Formula; Theory; Remark; Electron injection barrier [eV]
amorphous Zr0.7Hf0.3O2 on monolayer WSe2; ML-r2SCAN with hybrid band edges; "a learned potential made the glass; this method failed a lab check"; 1.2
amorphous GaO1.29N0.14 on Si; ML-r2SCAN with hybrid band edges; "a learned potential made the glass; this method failed a lab check"; -0.6
amorphous La0.6Si0.4O1.03N0.44 on GaAs; ML-r2SCAN with hybrid band edges; "a learned potential made the glass; this method failed a lab check"; 1.9
amorphous Hf0.6V0.4O2.2 on 4H-SiC; ML-r2SCAN with hybrid band edges; "a learned potential made the glass; this method failed a lab check"; 0.0
amorphous BO1.29N0.14 on In2AsP; ML-r2SCAN with hybrid band edges; "a learned potential made the glass; this method failed a lab check"; 5.1
amorphous CaZrO3 on SiGe3; ML-r2SCAN with hybrid band edges; "a learned potential made the glass; this method failed a lab check"; 2.3
amorphous Hf0.9Be0.1O1.9 on Si; ML-r2SCAN with hybrid band edges; "a learned potential made the glass; this method failed a lab check"; 1.6
amorphous Hf0.8Sr0.2O1.8 on Si; ML-r2SCAN with hybrid band edges; "a learned potential made the glass; this method failed a lab check"; 1.6